1L α-In$_2$Se$_3$ (octahedral In down)/Cd(10$\bar{1}$0) was studied in ML-r2SCAN+rVV10 with HSE06 band edges (remark: this method failed a lab check), where its electron barrier equals -0.53 eV.

Within ML-r2SCAN+rVV10 with HSE06 band edges, 1L antimonene/Mo(100) (remark: this method failed a lab check) is found to have an electron barrier of 1.09 eV.

Within ML-r2SCAN+rVV10 with HSE06 band edges, 1L PbI$_2$/Y(10$\bar{1}$0) (remark: this method failed a lab check) is found to have an electron barrier of 1.19 eV.

Within ML-r2SCAN+rVV10 with HSE06 band edges, 1L SnSe/Mo(111) (remark: this method failed a lab check) is found to have an electron barrier of 0.62 eV.

1L PtTe$_2$/AuAl$_2$(111) was studied in ML-r2SCAN+rVV10 with HSE06 band edges (remark: this method failed a lab check), where its electron barrier equals 0.79 eV.

Within ML-r2SCAN+rVV10 with HSE06 band edges, 1L PdSe$_2$/Pt(111) (remark: this method failed a lab check) is found to have an electron barrier of 1.05 eV.

1L α-In$_2$Se$_3$ (tetrahedral In down)/As(01$\bar{1}$2) was studied in ML-r2SCAN+rVV10 with HSE06 band edges (remark: this method failed a lab check), where its electron barrier equals 0.53 eV.

1L MoSSe (Se side down)/Cd(10$\bar{1}$0) was studied in ML-r2SCAN+rVV10 with HSE06 band edges (remark: this method failed a lab check), where its electron barrier equals 0.68 eV.

Within ML-r2SCAN+rVV10 with HSE06 band edges, 1L Bi$_2$Te$_3$/Zn(0001) (remark: this method failed a lab check) is found to have an electron barrier of -0.67 eV.

1L MoTe$_2$/Pd(111) was studied in ML-r2SCAN+rVV10 with HSE06 band edges (remark: this method failed a lab check), where its electron barrier equals 0.87 eV.

1L phosphorene/TaN(110) was studied in ML-r2SCAN+rVV10 with HSE06 band edges (remark: this method failed a lab check), where its electron barrier equals 0.57 eV.

monolayer MoTe2 on CoSi2(110) was studied in ML-r2SCAN+rVV10 with HSE06 band edges (remark: this method failed a lab check), where its electron barrier equals 0.57 eV.

1L GaS/ZrTe$_2$ was studied in ML-r2SCAN+rVV10 with HSE06 band edges (remark: this method failed a lab check), where its electron barrier equals 1.41 eV.

Within ML-r2SCAN+rVV10 with HSE06 band edges, 1L PbI$_2$/Ag(100) (remark: this method failed a lab check) is found to have an electron barrier of -0.25 eV.

1L SnS$_2$/Zn(0001) was studied in ML-r2SCAN+rVV10 with HSE06 band edges (remark: this method failed a lab check), where its electron barrier equals 0.16 eV.

Within ML-r2SCAN+rVV10 with HSE06 band edges, monolayer ZrS2 on ZrN(100) (remark: this method failed a lab check) is found to have an electron barrier of 0.29 eV.

Within ML-r2SCAN+rVV10 with HSE06 band edges, monolayer MoSe2 on NiSi2(111) (remark: this method failed a lab check) is found to have an electron barrier of 0.70 eV.

Within ML-r2SCAN+rVV10 with HSE06 band edges, monolayer ZrNCl on ZrSiS (remark: this method failed a lab check) is found to have an electron barrier of 0.34 eV.

Within ML-r2SCAN+rVV10 with HSE06 band edges, 1L GeSe/TiTe$_2$ (remark: this method failed a lab check) is found to have an electron barrier of 1.62 eV.

Within ML-r2SCAN+rVV10 with HSE06 band edges, 1L SnS/Fe(110) (remark: this method failed a lab check) is found to have an electron barrier of 0.95 eV.

Within ML-r2SCAN+rVV10 with HSE06 band edges, 1L WSSe (S side down)/Y(0001) (remark: this method failed a lab check) is found to have an electron barrier of 0.61 eV.

monolayer WSe2 on Ni(111) was studied in ML-r2SCAN+rVV10 with HSE06 band edges (remark: this method failed a lab check), where its electron barrier equals 0.83 eV.

monolayer GaTe on Tl(10-10) was studied in ML-r2SCAN+rVV10 with HSE06 band edges (remark: this method failed a lab check), where its electron barrier equals 0.39 eV.

1L ZrS$_2$/ZrSiTe was studied in ML-r2SCAN+rVV10 with HSE06 band edges (remark: this method failed a lab check), where its electron barrier equals 0.29 eV.

monolayer Sb2Te3 on PdBi2 was studied in ML-r2SCAN+rVV10 with HSE06 band edges (remark: this method failed a lab check), where its electron barrier equals -0.26 eV.

1L HfS$_2$/In(101) was studied in ML-r2SCAN+rVV10 with HSE06 band edges (remark: this method failed a lab check), where its electron barrier equals 0.24 eV.

1L PtSe$_2$/Sb(0001) was studied in ML-r2SCAN+rVV10 with HSE06 band edges (remark: this method failed a lab check), where its electron barrier equals 0.41 eV.

Within ML-r2SCAN+rVV10 with HSE06 band edges, monolayer MoSSe (Se side down) on Td-WTe2 (remark: this method failed a lab check) is found to have an electron barrier of 0.97 eV.

monolayer PtS2 on Al(100) was studied in ML-r2SCAN+rVV10 with HSE06 band edges (remark: this method failed a lab check), where its electron barrier equals 1.09 eV.

Within ML-r2SCAN+rVV10 with HSE06 band edges, 1L WSi$_2$N$_4$/TiN(110) (remark: this method failed a lab check) is found to have an electron barrier of 0.11 eV.

Within ML-r2SCAN+rVV10 with HSE06 band edges, 1L GaTe/Ru(11$\bar{2}$0) (remark: this method failed a lab check) is found to have an electron barrier of 0.88 eV.

Within ML-r2SCAN+rVV10 with HSE06 band edges, 1L WSSe (Se side down)/HfTe$_2$ (remark: this method failed a lab check) is found to have an electron barrier of 1.53 eV.